Machine-learning estimates, not calculations

{"formula": "Fd-3m SrPd2(110) on Fd-3m Ge(110)", "xc": "estimated r²SCAN+rVV10", "remark": "this method failed a lab check: work of separation", "work of separation W_sep [J m⁻²]": 2.46}
{"formula": "P21/m HfSe3(101) on I4/mmm Sr2ZnN2(001)", "xc": "estimated r²SCAN+rVV10", "work of separation W_sep [J m⁻²]": 0.79}